| formula | theory | remark | result |
|---|---|---|---|
| AlSb/Ga0.75In0.25Sb grown on GaSb(001) | ML-HSE06 + SOC | this method failed a lab check | valence band offset Ev(AlSb) − Ev(In0.25Ga0.75Sb) -0.53 eV |
| Ge0.09375Si0.90625/Ge0.875Si0.125 grown on InP(001) | ML-HSE06 + SOC | this method failed a lab check | valence band offset Ev(Si0.90625Ge0.09375) − Ev(Si0.125Ge0.875) -0.40 eV |